Surrogate-model predictions for real and hypothetical materials (not calculations):

We ran ML-r²SCAN+rVV10 on cubic Y3Ho3FeSi2S14 in I-43m, No. 217 and found that its modulus of rigidity is 28.7 GPa.

When PbHf0.5Ge0.5O3/KNbO3 on SrTiO3(001) is calculated with an ML model of a dielectric-dependent hybrid + spin-orbit coupling (remark: this method failed a lab check), the conduction band offset Ec(KNbO3) − Ec(PbHf0.5Ge0.5O3) is -1.07 eV.

When monoclinic Mn5FeMo4H2Cl6(001) in P2/m, No. 10 is calculated with ML-r2SCAN, the specific surface energy is 0.03 J/m^2.

We ran ML-HSE06 on hexagonal Sc2Te3 in P63/mcm, No. 193 and found that its estimated band-gap energy is 0.57 eV.